crystal, method, remark, modulus of elasticity in tension [GPa]
amorphous InScSiS (atomic ratio In:Sc:Si:S = 34:25:13:28), ML-r2SCAN+rVV10, a learned potential made the glass, 57
amorphous Al22.4Sc13.8Si3.1O60.6, ML-r2SCAN+rVV10, a learned potential made the glass, 134
amorphous In17Sn13.7Si5.4O63.8, ML-r2SCAN+rVV10, a learned potential made the glass, 107
amorphous HfTeSe (atomic ratio Hf:Te:Se = 40:37:23), ML-r2SCAN+rVV10, a learned potential made the glass, 47.5
amorphous CoTaB (atomic ratio Co:Ta:B = 51:10:39), ML-r2SCAN, a learned potential made the glass; the modulus is about 15% above a fully relaxed glass's, 233
amorphous Mg17.3Na15.5Si14.1O53.2, ML-r2SCAN+rVV10, a learned potential made the glass, 73
amorphous BiSiTe (atomic ratio Bi:Si:Te = 54:16:30), ML-r2SCAN+rVV10, a learned potential made the glass, 26.4
amorphous GeSbTe (atomic ratio Ge:Sb:Te = 18:30:52), ML-r2SCAN+rVV10, a learned potential made the glass, 23.2
amorphous Si15.8Y10.2Ge9.1O65, ML-r2SCAN+rVV10, a learned potential made the glass, 77
amorphous Nb17.1Ta6.5Sn5.9O70.6, ML-r2SCAN+rVV10, a learned potential made the glass, 79
amorphous Sb23Ge19Se35Te23, ML-r2SCAN+rVV10, a learned potential made the glass, 20.7
amorphous Zn57Ga24Sn19 oxide, ML-r2SCAN+rVV10, a learned potential made the glass, 106
amorphous Sn19.4Zn9.7W5.6O65.3, ML-r2SCAN+rVV10, a learned potential made the glass, 103
amorphous AsS (atomic ratio As:S = 7:93), ML-r2SCAN+rVV10, a learned potential made the glass, 10.6
amorphous Ge17Sn11.4Nb4.2O67.4, ML-r2SCAN+rVV10, a learned potential made the glass, 74
amorphous LaSbSe (atomic ratio La:Sb:Se = 49:18:33), ML-r2SCAN+rVV10, a learned potential made the glass, 47.9